Estimates, from a fitted model

# ML-estimated melting point [K]; ML-estimated coefficient of thermal conductivity [W/m·K]; ML-estimated bulk modulus [gigapascals]; ML-estimated ΔH_f [eV/atom]
SbBr5, 320 0.79 7.8 -0.47
K3EuBr6, 910 0.99 14.9 -2.03
Li16.34Pt0.08C4, 910 5.7 32.0 -0.05
S0.8Pd0.2, 660 11.2 17.4 -0.17
Sb3S2O2F17, 340 0.70 11.5 -2.07
Si2H2S3, 470 4.13 11.0 -0.50
SrZrTeO6, 2000 4.61 97 -2.63
SmTc2, 1800 11.9 150 -0.11
MnPdSi, 1300 10.3 120 -0.51
Ge3N5, 1400 48.8 253 -0.02
rhombohedral Mn2C (space group R-3m), 1700 14.3 175 -0.11
Bi2As3, 770 5.9 46.2 -0.03
InCl3, 680 1.69 13.4 -1.40